Estimates, from a fitted model

Columns: ML-estimated thermal conductivity [W/(m K)]; ML-estimated bulk modulus [GPa]; ML-estimated energy of formation [eV/atom]; ML-estimated Debye temperature [K]
Hf1 Nd1 O6 P1 3.38, 140, -3.48, 440
LaAgSeO 1.76, 73, -2.19, 250
AuBCl6 1.53, 9, -0.70, 130
Fe0.94Mg0.06H8Cl2O4 1.66, 27, -1.09, 340
Al2 Ba3 Si3 Te12 0.76, 24, -0.90, 160
Ba3In2As4 1.09, 39, -0.97, 210
monoclinic Dy1 Er1 S14 Si4 Y1 Yb1 (No. 12) 1.42, 56, -1.52, 290
Cl5 Hg2 Rb1 0.401, 16, -1.15, 120
Fe2 Ge3 O12 Zn3 5.1, 160, -1.88, 550
Ba0.1Sr0.9RuO3 4.87, 180, -2.07, 410
Cs1 F8 Fe1 Pb2 0.91, 40, -2.58, 210
Ag21 As4 Se21 Tl1 0.193, 33, -0.13, 140
Bi1 Cu1 Mn1 2.68, 55, 0.02, 190
C2 Cl2 F6 K1 N2 Sb1 0.75, 10, -1.41, 170
calcium metaplumbate 2.77, 130, -1.99, 380
tetragonal Ag2 Eu1 Se2 (No. 139) 0.82, 50, -1.00, 180
Ag1 Rb1 S4 Sb2 0.62, 20, -0.51, 170
monoclinic B1 Rb1 S4 Sn1 (No. 14) 1.14, 18, -0.80, 200
Lu3 O12 Sm5 3.02, 150, -3.83, 380
Bi3 Ir1 2.33, 80, -0.13, 150
Cd1 F1 H4 O6 Rb1 S1 0.86, 32, -1.57, 290
FS2SbSr 1.35, 44, -1.88, 240
CoPSe3 5.2, 34, -0.31, 200
Na8SnSe6 1.13, 24, -1.12, 220